Machine-learning estimates, not calculations

* monoclinic HfO2 (P21/c), Ta substituting for Hf directly beside a single I atom replacing O: ML-predicted HSE06 association energy for I_O(-1) + Ta_Hf(0) → I_O–Ta_Hf(-1) 1.02 eV